CoGa on AlGaN2(0001) by ML-r²SCAN → interface energy 1.42 J/m²
GaSb/In0.125Al0.875As0.5Sb0.5, strained to InP (001) by ML-HSE06 with spin–orbit coupling (remark: this method failed a lab check) → electron barrier from the first layer into the second 0.01 eV
K (110)/rhombohedral trifluoride-structured AlF3 (01−12) stack by ML-r2SCAN+rVV10 (remark: this method failed a lab check) → work of separation 0.70 J/m²
a-Zr0.71Al0.29O1.86 by ML-r2SCAN+rVV10 (remark: a learned potential made the glass) → density 4.97 g/cm³
Cu5GaPd6 (Cmmm, no. 65) by ML-r²SCAN → plasma frequency 5.49 eV
a-S0.73Te0.16Ge0.11 by ML-r2SCAN+rVV10 (remark: a learned potential made the glass) → Young's modulus 12.9 GPa
InO9Sc3Y2 (P63cm, no. 185), (11-20) surface by ML-r²SCAN → ionization potential 6.01 eV
CuF6Ge (P21/c, no. 14) by ML-r²SCAN (remark: without LO-TO splitting) → highest zone-center phonon frequency 670 cm⁻¹